compound; functional; remark; density [g/cm³]
amorphous (TeO2)0.529(SiO2)0.322(Ta2O5)0.149; ML-r²SCAN+rVV10; a learned potential made the glass; 5.3
amorphous (In2O3)0.299(SnO2)0.532(MgO)0.169; ML-r²SCAN+rVV10; a learned potential made the glass; 6.4
amorphous Se40Sc36Ta24 oxide; ML-r²SCAN+rVV10; a learned potential made the glass; 5.1
amorphous Zr67Si33; ML-r2SCAN; a learned potential made the glass; 5.8
amorphous Si66Pb17Hf17 oxide; ML-r²SCAN+rVV10; a learned potential made the glass; 4.5
amorphous (La2O3)0.538(SiO2)0.338(HfO2)0.123; ML-r²SCAN+rVV10; a learned potential made the glass; 5.9
amorphous Sn31Ge7Sb22Se40 (at.%); ML-r²SCAN+rVV10; a learned potential made the glass; 5.6
amorphous (In2O3)0.285(HfO2)0.403(Ga2O3)0.104(SnO2)0.208; ML-r²SCAN+rVV10; a learned potential made the glass; 7.4
amorphous (In2O3)0.515(WO3)0.273(TeO2)0.212; ML-r²SCAN+rVV10; a learned potential made the glass; 6.7
amorphous Co64Zr34Al2 (at.%); ML-r2SCAN; a learned potential made the glass; 7.8
amorphous (Y2O3)0.442(Al2O3)0.225(HfO2)0.333; ML-r²SCAN+rVV10; a learned potential made the glass; 5.7
amorphous Nb0.62Hf0.3Ba0.08O1.487N0.496; ML-r²SCAN+rVV10; a learned potential made the glass; 6.3
amorphous (Al2O3)0.52(P2O5)0.27(Li2O)0.21; ML-r²SCAN+rVV10; a learned potential made the glass; 2.7
amorphous Zr73La14B13 (at.%); ML-r2SCAN; a learned potential made the glass; 6.3
amorphous Ni67Co25Ta8 (at.%); ML-r2SCAN; a learned potential made the glass; 10.1
amorphous Cu87Sr13 oxide; ML-r²SCAN+rVV10; a learned potential made the glass; 5.4